Rough figures, taken from calculations and perturbed at random

Lu on the Hf site next to Nb at a Hf site in monoclinic HfO2 was studied in approximate HSE06, where its binding energy, neutral complex from neutral partners equals 3.5 eV.

Within approximate HSE06, Mg substituting for Si with a single As atom replacing Si as its nearest neighbour in 4H-SiC is found to have an equilibrium binding energy at mid-gap of 0.83 eV.